Estimates for ideal, clean interfaces

formula & functional & remark & W$_{sep}$ [J/m2] \\
\hline
Sm(0001) on top of SrMg$_{2}$As$_{2}$(0001) & surrogate r²SCAN+rVV10 & this method failed a lab check: work of separation & 1.29 \\
B$_{13}$C$_{2}$(01$\bar{1}$2) on top of TiS$_{2}$(0001) & surrogate r²SCAN+rVV10 & this method failed a lab check: work of separation & 1.68 \\
CrB$_{4}$(101) on top of NdOCl(001) & surrogate r²SCAN+rVV10 & this method failed a lab check: work of separation & 0.62 \\
Pm-3m CsPbBr3(110) on P4/nmm AcOCl(001) & surrogate r²SCAN+rVV10 & - & 0.32 \\
LiZn(111) on top of KLaS$_{2}$(0001) & surrogate r²SCAN+rVV10 & this method failed a lab check: work of separation & 0.76 \\
PdHg(101) on top of Li$_{3}$Sb(100) & surrogate r²SCAN+rVV10 & this method failed a lab check: work of separation & 1.1 \\
AlSb(110) on top of Bi$_{2}$OS$_{2}$(001) & surrogate r²SCAN+rVV10 & - & 0.36 \\
NbN(110) with a TiAl(101) overlayer & surrogate r²SCAN+rVV10 & this method has passed no lab check, and failed one on pairs that react & 3.58 \\
rhombohedral Al$_{2}$O$_{3}$(0001) on top of Li$_{2}$S(110) & surrogate r²SCAN+rVV10 & - & 1.79 \\
TmIn$_{3}$(100) on top of MnS(100) & surrogate r²SCAN+rVV10 & this method failed a lab check: work of separation & 1.03 \\
MoN(11$\bar{2}$0) on top of In(101) & surrogate r²SCAN+rVV10 & - & 2.13 \\
P6222 NbGe2(0001) on P-3m1 Ni2In3(0001) & surrogate r²SCAN+rVV10 & - & 2.01 \\
R-3m Sb(0001) on P63/mmc InGaO3(0001) & surrogate r²SCAN+rVV10 & this method failed a lab check: work of separation & 0.35 \\
AlB2-type YSi$_{2}$(11$\bar{2}$0) on top of Co$_{2}$AlSi$_{2}$(0001) & surrogate r²SCAN+rVV10 & - & 2.45 \\
YCu$_{5}$(0001) on top of BiI$_{3}$(0001) & surrogate r²SCAN+rVV10 & this method failed a lab check: work of separation & 0.88 \\
TiGe$_{2}$(010) on top of TaB(001) & surrogate r²SCAN+rVV10 & - & 3.53 \\
Ho$_{2}$O$_{2}$Se(0001) on top of AlP(111)B & surrogate r²SCAN+rVV10 & - & 1.14 \\
hexagonal Co(10$\bar{1}$0) on top of hexagonal La(0001) & surrogate r²SCAN+rVV10 & - & 3.47 \\
Sc(0001) on MgB-ended MgB2(10−14) (aluminium diboride structure) & surrogate r²SCAN+rVV10 & this method has passed no lab check, and failed one on pairs that react & 3.19 \\
WC(11$\bar{2}$0) on top of rhombohedral Ga$_{2}$O$_{3}$(0001) & surrogate r²SCAN+rVV10 & this method failed a lab check: work of separation & 2.17 \\
Ni$_{3}$Sn$_{4}$(20$\bar{1}$) on top of Al(110) & surrogate r²SCAN+rVV10 & - & 2.2 \\
TmMg(110) on top of CoSi$_{2}$(110) & surrogate r²SCAN+rVV10 & - & 3.83 \\
CoSn$_{2}$(100) on top of CaAg(010) & surrogate r²SCAN+rVV10 & - & 1.94 \\
Os(10$\bar{1}$0) on top of V$_{2}$AlC(10$\bar{1}$0) & surrogate r²SCAN+rVV10 & - & 3.64 \\